crystal  functional  remark  DC dielectric constant
amorphous Si0.66Ca0.34O0.779N0.587  ML-r2SCAN meta-GGA  a learned potential made the glass  9.5
amorphous 48.8SnO2-29.3ZnO-13.4In2O3-8.5Ga2O3 (mol%)  ML-r2SCAN meta-GGA  a learned potential made the glass  14.7
amorphous 51PbO-39HfO2-10MgO (mol%)  ML-r2SCAN meta-GGA  a learned potential made the glass  20.6
amorphous 71SnO2-14.8Al2O3-14.2Ga2O3 (mol%)  ML-r2SCAN meta-GGA  a learned potential made the glass  12.9
amorphous Ta66H34 at 2.391 g/cm³  ML-r2SCAN meta-GGA  a learned potential made the glass  17.2
amorphous B58La32Al10 oxide  ML-r2SCAN meta-GGA  a learned potential made the glass  11.3
amorphous W47C53 (2.280 g/cc)  ML-r2SCAN meta-GGA  a learned potential made the glass  15.8
amorphous Si0.58Nb0.39B0.03O0.71N0.98  ML-r2SCAN meta-GGA  a learned potential made the glass  13.6